Predictions of a model fitted to DFT for known or invented materials:

[ML-r²SCAN] Sc4RuTi2Sn in No. 166: ε_2^inter(1 eV) = 31.4
[ML-r²SCAN+rVV10] Sr2PdSb in R3m: ε_2^inter(1 eV) = 7.5
[ML-r²SCAN] VW3Mo4 in Pmmm: ε_2^inter(1 eV) = 28.5
[ML-r²SCAN] CaLaGe6 in No. 38: ε_2^inter(1 eV) = 44.8
[ML-r²SCAN] NiPtAl in No. 62: ε_2^inter(1 eV) = 38.3
[ML-r²SCAN] MgIn4CoSn6Bi2Pd24 in No. 28: ε_2^inter(1 eV) = 48.3
[ML-r²SCAN+rVV10] Yb10Hf9Ge6C3Se9 in P21/m: ε_2^inter(1 eV) = 12.9
[ML-r²SCAN] Y2Ni3Rh in No. 166: ε_2^inter(1 eV) = 43.1
[ML-r²SCAN+rVV10] La4SbPS2 in No. 10: ε_2^inter(1 eV) = 2.39
[ML-r²SCAN] CaAg4 in Immm: ε_2^inter(1 eV) = 28.7
[ML-r²SCAN] TaNbCrW in Imm2: ε_2^inter(1 eV) = 35.5
[ML-r²SCAN] Al2Fe3Ag9As2 in No. 187: ε_2^inter(1 eV) = 43.2
[ML-r²SCAN+rVV10] Na2PaPuSe4 in P2/m: ε_2^inter(1 eV) = 3.79
[ML-r²SCAN] Ca5Rh4Si in No. 123: ε_2^inter(1 eV) = 29.6
[ML-r²SCAN] ZrLa8Rh4 in No. 87: ε_2^inter(1 eV) = 37.5
[ML-r²SCAN] Sr2Pd4Sn3Si in No. 115: ε_2^inter(1 eV) = 34.6
[ML-r²SCAN+rVV10] Sc4NTe5 in No. 12: ε_2^inter(1 eV) = 5.23
[ML-r²SCAN] BaSr5Al6 in No. 65: ε_2^inter(1 eV) = 17.3
[ML-r²SCAN] Ca3Mg2P4 in C2/m: ε_2^inter(1 eV) = 0.373
[ML-r²SCAN] Sr3B6Pd6S2O in I4/mmm: ε_2^inter(1 eV) = 16.3
[ML-r²SCAN] CaPd3In in Cmcm: ε_2^inter(1 eV) = 26.9
[ML-r²SCAN] Y6FeS5 in No. 12: ε_2^inter(1 eV) = 19.7
[ML-r²SCAN+rVV10] BaSc4S5 in No. 12: ε_2^inter(1 eV) = 14.6
[ML-r²SCAN+rVV10] NiBi2 in No. 63: ε_2^inter(1 eV) = 40.8